# Output of a DFT surrogate (not simulated directly)

ML-DFT-r2SCAN run on crystalline Hf3TaN4/a-Al2O3 interface (remark: a learned potential made the glass) finished: rigid work of separation = 0.98 J/m^2
ML-DFT-r2SCAN run on Sn3Ni/a-HfSiO4 interface, with 7 interfacial O atoms per nm² (remark: a learned potential made the glass) finished: rigid work of separation = 1.60 J/m^2